Approximate values from a learned model for real and hypothetical materials (not first-principles results)

an ML model of a learned potential predicts that amorphous As67Se33 has a mass density (ρ) of 4.38 g/cc.
ML-r²SCAN predicts that a (112) slab of ZrGa2 (I4/mcm) has a work function of 4.07 eV.